Machine-learning estimates for possibly hypothetical materials (not simulated directly):

compound; theory; free energy of segregation to grain boundaries [eV]
Hg dissolved in Mo at 800 K; ML-DFT (r2SCAN); -1.25